Surrogate-model predictions

We ran estimated HSE06 on the 1NN complex of a single Pt atom replacing Si with one O atom in place of a host Ge atom in zinc-blende SiGe (F-43m) (an ordered alloy) and found that its Fermi-level-dependent binding energy at the conduction band's bottom is 1.49 eV.